| compound | space group | system | method | median lifetime (heat carriers) [ps] |
|---|---|---|---|---|
| Hg3Ca2BaF12 | I4/mcm | at 300 K | ML-r²SCAN | 6.5 |
| SrB2S6 | Cmce | at 300 K | ML-r²SCAN | 2.75 |
| ZnBa2AsP | Cmc21 | at 300 K | ML-r2SCAN+rVV10 | 6.5 |
| AlMn2RbS4 | I-42m | at 300 K | ML-r²SCAN | 9.6 |
| AlCa3Sb3 | Pnma | at 300 K | ML-r²SCAN | 11.1 |
| KHAs2O6 | C2/c | at 300 K | ML-r²SCAN | 2.64 |
| MgAg2SiSe4 | C2 | at 300 K | ML-r²SCAN | 2.54 |
| Co7O12P2 | Imma | at 300 K | ML-r2SCAN+U | 11.6 |
| PdLu2O4 | Cmce | at 300 K | ML-r²SCAN | 13.7 |
| Mo6HfS8 | P1 | at 300 K | ML-r²SCAN | 15.6 |
| Cd2MgS3 | Cmc21 | at 300 K | ML-r²SCAN | 77 |
| Ga7Te10 | R32 | at 300 K | ML-r2SCAN+rVV10 | 52 |
| InF3 | Pnma | at 300 K | ML-r²SCAN | 4.2 |
| BaSe3O4F6 | Fm-3m | at 300 K | ML-r²SCAN | 4.2 |
| Bi4GeTe7 | I41/a | at 300 K | ML-r2SCAN+rVV10 | 10.4 |
| ZnCdSi2As4 | I212121 | at 300 K | ML-r2SCAN+rVV10 | 78 |
| K3Rb3Se4S2 | P1 | at 300 K | ML-r2SCAN+rVV10 | 7.1 |
| Tm4B6O15 | C2/c | at 300 K | ML-r²SCAN | 15.6 |
| Sc2O5S | P21/c | at 300 K | ML-r²SCAN | 4.9 |
| Cs3Sr2PaS6 | C2/m | at 300 K | ML-r2SCAN+rVV10 | 15.9 |
| Ga2ZnSe4 | I-4 | at 300 K | ML-r²SCAN | 43 |
| Sn2Zn2As3P | C2 | at 300 K | ML-r2SCAN+rVV10 | 120 |
| Bi2Ag2SeS3 | C2 | at 300 K | ML-r2SCAN+rVV10 | 4.8 |
| Y2ZrO5 | C2/m | at 300 K | ML-r²SCAN | 4.3 |
| ZnRa2SbN | P21/m | at 300 K | ML-r2SCAN+rVV10 | 14.9 |
| Cu2Ra3O4F2 | I4/mmm | at 300 K | ML-r²SCAN | 6.6 |
| NiTl2O2 | C2/c | at 300 K | ML-r2SCAN+U | 4.4 |
| LaKGeO4 | Fm-3m | at 300 K | ML-r2SCAN+rVV10 | 6.0 |
| Na2SeO4 | Fddd | at 300 K | ML-r²SCAN | 3.05 |
| AgLiIn2Te2Se2 | C2 | at 300 K | ML-r2SCAN+rVV10 | 32.9 |
| Zn2Sb2S6 | R-3 | at 300 K | ML-r2SCAN+rVV10 | 7.4 |
| HoPO4 | I41md | at 300 K | ML-r²SCAN | 12.8 |